Approximate values from a learned model for possibly hypothetical materials (not simulated directly)

Within ML-r2SCAN, Gd$_2$ScSn$_2$BiO$_{10}$ (C2/c, no. 15) (at 300 K) is found to have an isotopically pure lattice thermal conductivity of 2.23 W/(m K).